Estimated by a model fitted to DFT

| Formula | Theory | Remark | Work of separation [J/m²] |
|---|---|---|---|
| Rh (110) [Fm-3m] with a NiAl (110) [Pm-3m] overlayer | ML-predicted r2SCAN+rVV10 | - | 4.1 |
| BiOI (001) [P4/nmm] with a WC (11-20) [P-6m2] overlayer | ML-predicted r2SCAN+rVV10 | this method failed a lab check: work of separation | 0.72 |
| P6/mmm CoSn(10-10) on Fm-3m YP(100) | ML-predicted r2SCAN+rVV10 | - | 1.93 |
| GaS (0001) [P6_3/mmc] with a RbN3 (100) [I4/mcm] overlayer | ML-predicted r2SCAN+rVV10 | - | 0.23 |
| InGaP2 (100) [P-4m2] [zincblende (110)] with a NiS (11-20) [R3m] overlayer | ML-predicted r2SCAN+rVV10 | this method failed a lab check: work of separation | 0.88 |
| Ge2Sb2Te5 (0001) [P-3m1] with an Ag (100) [Fm-3m] overlayer | ML-predicted r2SCAN+rVV10 | this method failed a lab check: work of separation | 0.9 |
| Pm-3m TmTl(111) on I-42m V3S(101) | ML-predicted r2SCAN+rVV10 | - | 2.63 |
| RbYS2 (10-14) [R-3m] with a TaN (11-20) [P-62m] overlayer | ML-predicted r2SCAN+rVV10 | this method failed a lab check: work of separation | 0.78 |
| Na (100) [Im-3m] with a Co2Al9 (001) [P2_1/c] overlayer | ML-predicted r2SCAN+rVV10 | - | 1.12 |
| Bi2Se3 (0001) [R-3m] with a HfGe2 (010) [Cmcm] overlayer | ML-predicted r2SCAN+rVV10 | this method failed a lab check: work of separation | 0.99 |
| Sr2PdO3 (101) [Immm] with a Nb (110) [Im-3m] overlayer | ML-predicted r2SCAN+rVV10 | this method failed a lab check: work of separation | 2.33 |
| Fd-3m LaNi2(100) on P42/mnm IrO2(110) | ML-predicted r2SCAN+rVV10 | - | 3.73 |
| K2PtCl6 (100) [Fm-3m] with an AgYTe2 (001) [P-42_1m] overlayer | ML-predicted r2SCAN+rVV10 | - | 0.36 |
| Pm-3m LuPd(110) on Pm-3m Ca3SnO(110) | ML-predicted r2SCAN+rVV10 | this method failed a lab check: work of separation | 1.28 |
| SrMg2As2 (0001) [P-3m1] with a ZnS (100) [F-43m] overlayer | ML-predicted r2SCAN+rVV10 | - | 1.05 |
| Au(001) on WSi-ended W5Si3(110) (W5Si3 structure) | ML-predicted r2SCAN+rVV10 | this method has passed no lab check, and failed one on pairs that react | 3.41 |